Learned estimates of DFT results for possibly hypothetical materials (not simulated directly)

- NiCo3Sb3S5 in R3: ML-r²SCAN size of the spin polarisation at Fermi level 99 %
- MnIrBi in #63: ML-r²SCAN size of the spin polarisation at Fermi level 0 %